Estimates for ideal, clean interfaces

ML-predicted r2SCAN+rVV10 run on NaYS₂(0001) with a MoGe₂(001) overlayer (remark: this method failed a lab check: work of separation) finished: interfacial work of separation = 0.49 J/m²
ML-predicted r2SCAN+rVV10 run on interface between La(001) and ZrSi(210) (remark: this method has passed no lab check, and failed one on pairs that react) finished: interfacial work of separation = 2.27 J/m²
ML-predicted r2SCAN+rVV10 run on KYS₂(0001) with a Sr₂Nb₅O₉(001) overlayer (remark: this method failed a lab check: work of separation) finished: interfacial work of separation = 0.4 J/m²
ML-predicted r2SCAN+rVV10 run on Sn(100) with a CuS₂(110) overlayer finished: interfacial work of separation = 0.9 J/m²
ML-predicted r2SCAN+rVV10 run on P6/mmm ThNi2(10-10) on F-43m SiGe(110) (remark: this method failed a lab check: work of separation) finished: interfacial work of separation = 4.32 J/m²
ML-predicted r2SCAN+rVV10 run on CoGe(110) with a SrNb₄O₆(001) overlayer finished: interfacial work of separation = 1.45 J/m²
ML-predicted r2SCAN+rVV10 run on KAuO₂(010) with a hexagonal MoTe₂(0001) overlayer finished: interfacial work of separation = 0.19 J/m²
ML-predicted r2SCAN+rVV10 run on NiTe₂(0001) with a MgAg(110) overlayer finished: interfacial work of separation = 1.24 J/m²
ML-predicted r2SCAN+rVV10 run on interface between Sb(0001) and RuO₂(101) (remark: this method has passed no lab check, and failed one on pairs that react) finished: interfacial work of separation = 0.77 J/m²
ML-predicted r2SCAN+rVV10 run on Ga(111) with a LaGa₂(0001) overlayer finished: interfacial work of separation = 2.45 J/m²
ML-predicted r2SCAN+rVV10 run on Ag₂O₃(110) with an IrGe(101) overlayer (remark: this method failed a lab check: work of separation) finished: interfacial work of separation = 3.82 J/m²
ML-predicted r2SCAN+rVV10 run on Ag₂GeO₃(001) with a Nb₅Se₄(110) overlayer (remark: this method failed a lab check: work of separation) finished: interfacial work of separation = 1.45 J/m²
ML-predicted r2SCAN+rVV10 run on Li₂S(110) with an AuZn(100) overlayer (remark: this method failed a lab check: work of separation) finished: interfacial work of separation = 0.96 J/m²
ML-predicted r2SCAN+rVV10 run on Ag(001) on Sc-ended ScB2(0001) (aluminium diboride structure) (remark: this method has passed no lab check, and failed one on pairs that react) finished: interfacial work of separation = 2.84 J/m²
ML-predicted r2SCAN+rVV10 run on PrMg₂(110) with a NbAs(101) overlayer finished: interfacial work of separation = 2.69 J/m²
ML-predicted r2SCAN+rVV10 run on Ag(111) with a Ta₂N(10-10) overlayer finished: interfacial work of separation = 2.57 J/m²